Estimates for ideal, clean interfaces

ML-r2SCAN+rVV10 gives In(001) (I4/mmm) grown on AgInO2(01-12) (R-3m) (remark: this method failed a lab check: work of separation) an ideal work of separation of 1.07 J m⁻². ML-r2SCAN+rVV10 predicts that Cu3Al(021) (Pmmn) grown on AgAlS2(110) (I-42d) (remark: this method failed a lab check: work of separation) has an ideal work of separation of 1.43 J m⁻². ML-r2SCAN+rVV10 gives CuTe(001) (Pmmn) grown on Sn(110) (I41/amd) an ideal work of separation of 0.57 J m⁻². ML-r2SCAN+rVV10 predicts that I4/mmm TiAl3(112) on Im-3m W(110) has an ideal work of separation of 4.91 J m⁻². ML-r2SCAN+rVV10 gives Fm-3m Pd(111) on P63mc CdS(0001)A (remark: this method failed a lab check: work of separation) an ideal work of separation of 1.83 J m⁻². ML-r2SCAN+rVV10 gives Fm-3m Rb2Te(111) on R-3c Ga2O3(0001) an ideal work of separation of 0.66 J m⁻². ML-r2SCAN+rVV10 predicts that Be(0001) on MoB(110) (α-MoB structure) (remark: this method has passed no lab check, and failed one on pairs that react) has an ideal work of separation of 3.33 J m⁻². ML-r2SCAN+rVV10 predicts that Ti2GaC(0001) (P63/mmc) grown on RuAl2(001) (Fddd) (remark: this method failed a lab check: work of separation) has an ideal work of separation of 4.31 J m⁻². ML-r2SCAN+rVV10 gives Li2O(111) with a Pb(111) overlayer (remark: this method failed a lab check: a work of adhesion's change between two substrates) an ideal work of separation of 0.35 J m⁻². ML-r2SCAN+rVV10 gives K3AuO(110) (Pm-3m) grown on Na2S5(001) (Pnma) an ideal work of separation of 0.72 J m⁻². ML-r2SCAN+rVV10 gives MnAl(201) (P4/mmm) grown on LiCl(100) (Fm-3m) (remark: this method failed a lab check: work of separation) an ideal work of separation of 0.36 J m⁻². ML-r2SCAN+rVV10 gives LaAlO3(10−10) with a Zr(0001) overlayer (remark: this method failed a lab check: a work of adhesion's change between two substrates) an ideal work of separation of 2.47 J m⁻². ML-r2SCAN+rVV10 gives Ag(110) (Fm-3m) grown on Mg3Sb2(0001) (P-3m1) (remark: this method failed a lab check: work of separation) an ideal work of separation of 1.53 J m⁻². ML-r2SCAN+rVV10 predicts that ZrS(001) (P4/nmm) grown on ZrMo2(100) (Fd-3m) has an ideal work of separation of 2.1 J m⁻². ML-r2SCAN+rVV10 predicts that P6222 NbGe2(0001) on P63/mmc MoSe2(0001) (remark: this method failed a lab check: work of separation) has an ideal work of separation of 0.71 J m⁻². ML-r2SCAN+rVV10 gives TiSi-ended Ti5Si3(0001) with a Cr(110) overlayer (remark: this method has passed no lab check, and failed one on pairs that react) an ideal work of separation of 3.66 J m⁻². ML-r2SCAN+rVV10 predicts that Pt6Si5(001) (P21/m) grown on PbS(111) (Fm-3m) (remark: this method failed a lab check: work of separation) has an ideal work of separation of 0.84 J m⁻². ML-r2SCAN+rVV10 predicts that TiGe2(111) (Fddd) grown on NbN(10-11) (P-6m2) has an ideal work of separation of 2.91 J m⁻². ML-r2SCAN+rVV10 gives Fm-3m NaBr(100) on Fm-3m LiF(100) an ideal work of separation of 0.23 J m⁻². ML-r2SCAN+rVV10 gives AlSb(110) (F-43m) grown on AgInS2(101) (I-42d) an ideal work of separation of 0.85 J m⁻². ML-r2SCAN+rVV10 predicts that ScAl3(110) (Pm-3m) grown on KLaTe2(10-14) (R-3m) (remark: this method failed a lab check: work of separation) has an ideal work of separation of 0.69 J m⁻². ML-r2SCAN+rVV10 gives BiInO3(100) (Pna21) grown on MoSe2(0001) (P63/mmc) an ideal work of separation of 0.4 J m⁻². ML-r2SCAN+rVV10 predicts that PdTe(10-10) (P63/mmc) grown on In(110) (I4/mmm) has an ideal work of separation of 1.16 J m⁻². ML-r2SCAN+rVV10 gives Ca4P2O(001) (I4/mmm) grown on BaMg2P2(0001) (P-3m1) an ideal work of separation of 0.91 J m⁻². ML-r2SCAN+rVV10 predicts that MoC(10-10) (P-6m2) grown on Sr3Sn2O7(100) (Cmcm) (remark: this method failed a lab check: work of separation) has an ideal work of separation of 0.68 J m⁻². ML-r2SCAN+rVV10 predicts that NaBr(110) (Fm-3m) grown on ZnTe(110) (F-43m) has an ideal work of separation of 0.54 J m⁻². ML-r2SCAN+rVV10 gives Zn(0001) on V-ended V2AlC(0001) (211 MAX structure) (remark: this method has passed no lab check, and failed one on pairs that react) an ideal work of separation of 3.33 J m⁻². ML-r2SCAN+rVV10 predicts that ScB2(10-11) (P6/mmm) grown on Al(110) (Fm-3m) has an ideal work of separation of 2.63 J m⁻². ML-r2SCAN+rVV10 gives Ta(100) (Im-3m) grown on Tm(10-10) (P63/mmc) an ideal work of separation of 3.14 J m⁻². ML-r2SCAN+rVV10 gives Nb2Se(001) (C2/m) grown on BAs(100) (F-43m) (remark: this method failed a lab check: work of separation) an ideal work of separation of 1.35 J m⁻². ML-r2SCAN+rVV10 predicts that B6P(0001) (R-3m) grown on 4H SiC(0001)A has an ideal work of separation of 4.23 J m⁻². ML-r2SCAN+rVV10 gives Sc2C(0001) (P-3m1) grown on ZnAl2O4(111) (Fd-3m) (remark: this method failed a lab check: work of separation) an ideal work of separation of 2.92 J m⁻².